orthorhombic Y$_{2}$PtGe$_{3}$ [#69], (012) face; ML-r2SCAN meta-GGA; work function φ: 4.0 eV
Pt$_{3}$Sn(111) contact to single-layer GeSe; ML-r2SCAN+rVV10 with HSE06 band edges (remark: this method failed a lab check); φ$_{Bn}$: 1.1 eV
R-3m MgCN$_{2}$(01-12) covered by Fm-3m ZrB$_{12}$(111); ML-r2SCAN+rVV10 with HSE06 band edges (remark: this method failed a lab check); φ$_{Bn}$: 2.3 eV
tetragonal Na$_{4}$Ti$_{3}$Sn$_{3}$O$_{16}$ [#139]; ML-r2SCAN meta-GGA (remark: without LO-TO splitting); highest-frequency Γ mode without LO–TO splitting: 967 cm⁻¹